Estimates, from a fitted model

# ML-estimated highest Γ-point phonon frequency [cm⁻¹]; ML-estimated total thermal conductivity [W/(cm K)]; ML-estimated average atomic volume [Å³]
SrCu<sub>2</sub>ReO<sub>6</sub> is 900 0.016 13.41
Ru<sub>4</sub>Ag<sub>2</sub>O<sub>9</sub> is 680 0.038 11.74
GaBi<sub>0.06</sub>Sb<sub>0.94</sub> is 230 0.12 28.7
Cu<sub>0.75</sub>Ni<sub>0.25</sub>CSN is 2200 0.023 17.02
Sr<sub>2</sub>Fe<sub>0.8</sub>Ni<sub>0.2</sub>TeO<sub>6</sub> is 760 0.032 12.46
CrRhSe3 is 290 0.025 18.56
MnH₄O₆Br₂N₂ is 2800 0.013 13.35
samarium orthoantimonate (SmSbO<sub>4</sub>) is 750 0.052 13.16
NaGaS<sub>2</sub> is 390 0.035 22.3
CrSe<sub>3</sub> is 300 0.025 21.0
Tm<sub>0.96</sub>Cl<sub>0.8</sub>Br<sub>0.2</sub> is 250 0.015 25.9
Nd<sub>2</sub>Os<sub>2</sub>O<sub>7</sub> is 670 0.035 12.57
Hf<sub>0.99</sub>Zr<sub>0.01</sub>SiO<sub>4</sub> is 1000 0.12 10.74
Mn<sub>3</sub>Ni<sub>0.01</sub>Pt<sub>0.99</sub>N<sub>0.87</sub> is 540 0.09 12.62
Co(OLi)₂ is 710 0.049 9.53
Li4CdP2 (R-3m) is 430 0.031 17.66